Estimates, from a fitted model

Columns: ML-estimated maximum zone-centre phonon frequency [cm^-1]; ML-estimated Young modulus [GPa]; ML-estimated shear modulus [GPa]; ML-estimated thermal conductivity λ [W/(m K)]; ML-estimated linear thermal expansion coefficient [10⁻⁶/K]
As5 H4 [C2/m]: 1800, 22.0, 9, 2.81, 22.5
CsCr5Se8: 300, 75, 31, 1.48, 13.5
Pr0.1TiFeSb0.9PbO6: 740, 166, 66, 1.80, 8.0
Fe1 La3 Sb5: 190, 82, 32, 6.0, 15.0
Mo1 Na3 Rb1 S5: 480, 23.2, 9, 1.02, 29.8
PH4IO4: 3300, 23.1, 9, 1.43, 28.6
Cs1 F6 I1: 570, 17.3, 6.7, 0.58, 37.4
Sn1 Te4 Zr1: 220, 42.2, 17, 1.10, 13.2
Au1 Cr1 Se2: 300, 62, 24, 1.33, 8.1
Ba4 Mg1 Mn2 O12: 820, 105, 41, 1.64, 14.1
TbTi0.97Nb0.03Si: 310, 133, 52, 8.0, 9.9
Rb3Sc2As3O12: 910, 92, 37, 2.34, 13.0
Mn1 Rb2 Se8 Te3: 250, 26.3, 11, 0.63, 23.4
Pd3 Te16 V4: 260, 38.6, 15, 7.9, 15.5
C2 Cs1 Pd1: 2100, 33.9, 13, 3.91, 18.1
As4 Cs2 Cu3 F4 H8 O12: 2300, 36.1, 14, 1.21, 18.6